Surrogate-model predictions

| Crystal | Functional | Remark | Work of separation W$_{sep}$ [J/m^2] |
|---|---|---|---|
| cubic HoTl (110)/orthorhombic Rb$_{2}$P$_{3}$ (111) | ML-r2SCAN+rVV10 | this method failed a lab check: work of separation | 0.99 |
| trigonal SiO$_{2}$ (01$\bar{1}$1)/cubic Ag$_{2}$O (100) | ML-r2SCAN+rVV10 | - | 1.53 |